Q: What does ML-r2SCAN+rVV10 give for amorphous Zn45Si39Sn16 oxide (remark: a learned potential made the glass)?
A: The density ρ is 4.3 g/cm³.

Task: estimate the ML-DFT-r2SCAN result for tellurium in rhodium at 500 K.
Answer: free energy change per solute atom on segregation from the bulk to grain boundaries -0.9 eV

Q: What does ML-DFT-r2SCAN give for a BaBePuN3(0 1 1) slab (P21/m)?
A: The electron work function is 2.3 eV.

Q: What does ML-r2SCAN+U give for NiCr2SiS6 (R3)?
A: The hole effective mass is 1.7 m_0.